{"formula": "RaSrZrSnO6", "sg": "F-43m", "xc": "ML-r2SCAN", "static k value": 30}
{"formula": "Tl2Si2O5", "sg": "R32", "xc": "ML-HSE06", "static k value": 13}